Estimates for ideal, clean interfaces

Ce (001)/Ta-terminated Ta2N (10−11) (ε-Fe2N structure) was studied in ML-r2SCAN+rVV10 (remark: this method has passed no lab check, and failed one on pairs that react), where its work of separation equals 3.77 J/m².

the 3C-Ag (111)/B2 NdHg (111) interface was studied in ML-r2SCAN+rVV10, where its work of separation equals 1.76 J/m².

Within ML-r2SCAN+rVV10, the orthorhombic K2S3 (110)/3R-CuCrO2 (1-102) interface is found to have a work of separation of 0.66 J/m².

the tetragonal Ga2AsP (100) [zincblende (110)]/tetragonal Cu2CdGeSe4 (001) interface was studied in ML-r2SCAN+rVV10, where its work of separation equals 0.55 J/m².

the hexagonal Be (0001)/face-centered cubic Al (111) interface was studied in ML-r2SCAN+rVV10, where its work of separation equals 2.15 J/m².

the C49 HfGe2 (010)/rhombohedral La2GeI2 (0001) interface was studied in ML-r2SCAN+rVV10 (remark: this method failed a lab check: work of separation), where its work of separation equals 0.57 J/m².

the tetragonal Mo2N (001)/NaCl-type PaN (111) interface was studied in ML-r2SCAN+rVV10, where its work of separation equals 4.35 J/m².

Within ML-r2SCAN+rVV10, the tetragonal Nb5Ge3 (101)/L12 ThRh3 (111) interface is found to have a work of separation of 3.94 J/m².